Surrogate-model predictions

Pm-3m MgAg(100) on Pbcn V2C(010)
functional: estimated r2SCAN+rVV10
work per unit area to separate the interface into two free surfaces: 2.56 J/m2

TiRu(111)/HfS2(0001)
functional: estimated r2SCAN+rVV10
remark: this method failed a lab check: work of separation
work per unit area to separate the interface into two free surfaces: 1.98 J/m2

Ca(110)/Dy2O2Te(103)
functional: estimated r2SCAN+rVV10
remark: this method failed a lab check: work of separation
work per unit area to separate the interface into two free surfaces: 1.41 J/m2

Cu2SiSe3(010)/Ga2Se3(010)
functional: estimated r2SCAN+rVV10
work per unit area to separate the interface into two free surfaces: 1.07 J/m2

Pm-3n Nb3Sn(111) on C2/m NbTe2(20-1)
functional: estimated r2SCAN+rVV10
work per unit area to separate the interface into two free surfaces: 2.1 J/m2

PtSb(10-10)/TiSb2(101)
functional: estimated r2SCAN+rVV10
work per unit area to separate the interface into two free surfaces: 1.24 J/m2

R-3m Sb(0001) on P-6m2 WN(10-12)
functional: estimated r2SCAN+rVV10
work per unit area to separate the interface into two free surfaces: 2.26 J/m2

Ir(110)/PdTe(0001)
functional: estimated r2SCAN+rVV10
work per unit area to separate the interface into two free surfaces: 3.34 J/m2

FeNi3(110)/MoGe2(101)
functional: estimated r2SCAN+rVV10
work per unit area to separate the interface into two free surfaces: 3.85 J/m2

P63/mmc TiSe(10-10) on P6222 NbSi2(0001)
functional: estimated r2SCAN+rVV10
work per unit area to separate the interface into two free surfaces: 1.95 J/m2

HfPdSn(110)/BP(110)
functional: estimated r2SCAN+rVV10
work per unit area to separate the interface into two free surfaces: 2.45 J/m2

Cmcm TaB(010) on P21/m ZrSe3(001)
functional: estimated r2SCAN+rVV10
remark: this method failed a lab check: work of separation
work per unit area to separate the interface into two free surfaces: 2.58 J/m2